Within ML-HSE06+SOC, the junction between Ga₀.₈₇₅In₀.₁₂₅As and AlP₀.₀₆₂₅As₀.₉₃₇₅, (110) orientation, at the in-plane lattice constant of GaAs (remark: this method failed a lab check) is found to have a valence-band offset (first layer minus the second layer) of 0.7 eV.